Surrogate-model predictions

Calculations on a nearest-neighbor pair of substitutional Li on the Hf sublattice and As replacing an O atom in ferroelectric orthorhombic HfO2 with estimated HSE06 yield a binding energy of the pair in charge state -3 of 0.93 eV.

With surrogate r2SCAN, we obtain for mobile interstitial Cd in charge state +2 in SiC (4H) a migration barrier of 1.35 eV.